Approximate values: calculated results with some random noise added.

The E_bind (C_{O}^× + Zr_{Si}^× ⇌ (C_{O}–Zr_{Si})^×, energy cost of separating the pair) obtained with approximate PBE0 for a pair made of a C-on-O substitution and a Zr-on-Si substitution (CO–ZrSi) in low quartz (SiO2) is about -0.37 eV.
With exchange and correlation described by approximate r2SCAN, the 2D migration barrier in the (0 0 1) plane for Na hopping between interstitial positions in tetragonal SnO (q=+1) is 0.96 eV.
The predicted strongest segregation energy for Nb in an hcp Co matrix (T = 850 K), using approximate r2SCAN, is about -0.22 eV.
Q: What is the approximate r2SCAN upper limit on E_mig for 3D diffusion for the F–vacancy pair moving on the O sublattice in wurtzite ZnO (q=+1)? A: 3.00 eV.
In the case of S on O's site next to interstitial O in beta-Ga2O3 (C2/m) (remark: S_O–O_i(+2) has rearranged away from the named sites), the metastable E_c − ε(+2/+1) from approximate HSE06 is 1.86 eV.
Evaluating the metastable E_c − ε(+1/0) for a pair made of an Al-on-Ga substitution and a C-on-O substitution (AlGa–CO) in beta-Ga2O3 with approximate HSE06 gives about 1.95 eV.
Applied to Fm-3m PbS(100) on F-43m GaAs(110), approximate r2SCAN+rVV10 with HSE06 band edges gives the conduction-band offset (film minus the substrate) as -1.17 eV.
For a molybdenum diselenide/germanium selenide heterobilayer (remark: this method failed a lab check: barrier for holes), the valence-band offset (bottom layer minus the top layer) at the approximate r2SCAN+rVV10 with HSE06 band edges level of theory is about 0.44 eV.
For a system consisting of Re migration by the vacancy mechanism in Ni (Fm-3m, fcc, on Ni's site, paired with a vacancy of Ni), the approximate r2SCAN vacancy–solute binding energy (positive values indicate attraction) is 0.15 eV.
The approximate HSE06 functional places the E_bind (neutral defects, energy cost of separating the pair) for a pair made of a Si-on-Al substitution and a Zn-on-Al substitution (SiAl–ZnAl) in α-Al2O3 at about 7.44 eV.
With approximate HSE06 with spin–orbit coupling, the conduction-band offset (second layer minus the first layer) for the Al0.75Ga0.25As0.4375P0.5625/InxAl1−xAs (x = 0.0625) interface, coherently strained to (001)-oriented GaAs is about 0.11 eV.
Q: What is the approximate r2SCAN 2D migration barrier in the (0 0 1) plane for Fe migration by the interstitial mechanism in GaN (P63mc, wurtzite, charge +2, unpaired electrons: 4)? A: 1.0 eV.
The short answer is that the approximate HSE06 E_bind (Fermi energy at the valence band edge, energy cost of separating the pair) for a pair made of a La-on-Hf substitution and an Y-on-Hf substitution (LaHf–YHf) in HfSiO4 (I41/amd) (remark: a lower state of La_Hf–Y_Hf(+1) may be missing) is 0.12 eV.
Approximate HSE06 predicts the E_c − ε(0/-2) for a pair made of an Y-on-Ge substitution and interstitial H (Y_{Ge}–H_{i}) in hexagonal GeO2 (remark: the host may rearrange around Y_Ge–H_i(-2); at or just beyond a band edge in HSE06) to be about 0.16 eV.
Within approximate HSE06, the E_c − ε(+2/+1) for a pair made of a Cl-on-O substitution and a Ta-on-Zr substitution (ClO–TaZr) in monoclinic ZrO2 comes to 0.86 eV.
With the approximate HSE06 functional, the E_m (3D) for the Ga–vacancy pair moving on the In sublattice in bixbyite In2O3 (q=-3) works out to 1.93 eV.
